Estimated by a model fitted to DFT

1. cubic LaRh2(100)/hexagonal NdGa2(10-12): surrogate r²SCAN+rVV10 W_sep 3.1 J/m2
2. β-Li3Sb(100)/orthorhombic Sr3GeO(010): surrogate r²SCAN+rVV10 W_sep 1.3 J/m2